Surrogate-model predictions

a film of YSi<sub>2</sub> (001) (I4<sub>1</sub>/amd) on ZrMo<sub>2</sub> (100) (Fd-3m) was studied in ML-estimated r²SCAN+rVV10, where its ideal work of separation (W<sub>sep</sub>) equals 4.4 J/m².

Within ML-estimated r²SCAN+rVV10, a film of Ti<sub>2</sub>AlN (0001) (P6<sub>3</sub>/mmc) on HfRu (111) (Pm-3m) is found to have an ideal work of separation (W<sub>sep</sub>) of 4.9 J/m².

Si-terminated X1 oxyorthosilicate-type La<sub>2</sub>SiO<sub>5</sub> (010) with a Zr (0001) overlayer was studied in ML-estimated r²SCAN+rVV10 (remark: this method failed a lab check: a work of adhesion's change between two substrates), where its separation work equals 1.6 J/m².

Within ML-estimated r²SCAN+rVV10, a film of MgSiN<sub>2</sub> (010) (Pna2<sub>1</sub>) on Ga<sub>2</sub>O<sub>3</sub> (01-12) (R-3c) is found to have an ideal work of separation (W<sub>sep</sub>) of 3.5 J/m².

a film of BeO (0001)A (P6<sub>3</sub>mc) on Sr<sub>2</sub>Si (100) (Pnma) was studied in ML-estimated r²SCAN+rVV10, where its ideal work of separation (W<sub>sep</sub>) equals 1.3 J/m².

Within ML-estimated r²SCAN+rVV10, a film of Zr<sub>3</sub>Si (100) (P4<sub>2</sub>/n) on Mg (0001) (P6<sub>3</sub>/mmc) is found to have an ideal work of separation (W<sub>sep</sub>) of 2.1 J/m².

Within ML-estimated r²SCAN+rVV10, a film of ZrTe<sub>2</sub> (0001) (P-3m1) on CdUO<sub>4</sub> (010) (Cmmm) (remark: this method failed a lab check: work of separation) is found to have an ideal work of separation (W<sub>sep</sub>) of 0.3 J/m².

K(110) on MgWO4(−111) (wolframite structure) was studied in ML-estimated r²SCAN+rVV10 (remark: this method failed a lab check: a work of adhesion's change between two substrates), where its separation work equals 0.7 J/m².

a film of TmIn<sub>3</sub> (100) (Pm-3m) on Ca<sub>3</sub>SiO (100) (Pnma) was studied in ML-estimated r²SCAN+rVV10 (remark: this method failed a lab check: work of separation), where its ideal work of separation (W<sub>sep</sub>) equals 1.4 J/m².

Within ML-estimated r²SCAN+rVV10, Zr-terminated orthorhombic perovskite-type CaZrO<sub>3</sub> (010) with a RuAl (110) overlayer (remark: this method failed a lab check: a work of adhesion's change between two substrates) is found to have a separation work of 1.6 J/m².

I4/mmm NbGa3(001) on I-42d CuInS2(101) was studied in ML-estimated r²SCAN+rVV10 (remark: this method failed a lab check: work of separation), where its ideal work of separation (W<sub>sep</sub>) equals 1.4 J/m².

Within ML-estimated r²SCAN+rVV10, a film of HfO<sub>2</sub> (10-1) (P2<sub>1</sub>/c) on GeO<sub>2</sub> (101) (P4<sub>2</sub>/mnm) is found to have an ideal work of separation (W<sub>sep</sub>) of 1.8 J/m².

Within ML-estimated r²SCAN+rVV10, a film of Mg (0001) (P6<sub>3</sub>/mmc) on WC (10-10) (P-6m2) is found to have an ideal work of separation (W<sub>sep</sub>) of 2.7 J/m².

a film of ThN (100) (Fm-3m) on NdBO<sub>3</sub> (100) (Pnma) was studied in ML-estimated r²SCAN+rVV10 (remark: this method failed a lab check: work of separation), where its ideal work of separation (W<sub>sep</sub>) equals 1.7 J/m².

Within ML-estimated r²SCAN+rVV10, Pb(001) on HfO2(−111) (baddeleyite structure) (remark: this method failed a lab check: a work of adhesion's change between two substrates) is found to have a separation work of 0.5 J/m².

a film of TiB<sub>2</sub> (10-12) (P6/mmm) on RuAs<sub>2</sub> (101) (Pnnm) was studied in ML-estimated r²SCAN+rVV10 (remark: this method failed a lab check: work of separation), where its ideal work of separation (W<sub>sep</sub>) equals 3.4 J/m².